Estimates for ideal, clean interfaces

Within ML-estimated r2SCAN+rVV10, hexagonal Pd2Ge(10-10) on top of orthorhombic ZrPtGe(100) is found to have a work of separation W_sep of 3.79 J m⁻².
Within ML-estimated r2SCAN+rVV10, monoclinic ZnSiO3(100) on top of monoclinic CaAl4O7(100) is found to have a work of separation W_sep of 1.65 J m⁻².
hexagonal Mg(0001) on top of cubic PbTe(100) was studied in ML-estimated r2SCAN+rVV10 (remark: this method failed a lab check: work of separation), where its work of separation W_sep equals 0.77 J m⁻².
Within ML-estimated r2SCAN+rVV10, monoclinic Nb6C5(11-1) on top of hexagonal Nb2AlC(0001) is found to have a work of separation W_sep of 4.23 J m⁻².
P21/m TaSe3(10-1) on P63/mmc MoTe2(0001) was studied in ML-estimated r2SCAN+rVV10 (remark: this method failed a lab check: work of separation), where its work of separation W_sep equals 0.25 J m⁻².
F-43m YNiSb(100) on F-43m CdTe(110) was studied in ML-estimated r2SCAN+rVV10, where its work of separation W_sep equals 1.04 J m⁻².
Within ML-estimated r2SCAN+rVV10, cubic CaS(100) on top of hexagonal InGaO3(0001) is found to have a work of separation W_sep of 0.76 J m⁻².
cubic TiN(100) on top of monoclinic Sr2B2O5(001) was studied in ML-estimated r2SCAN+rVV10 (remark: this method failed a lab check: work of separation), where its work of separation W_sep equals 0.81 J m⁻².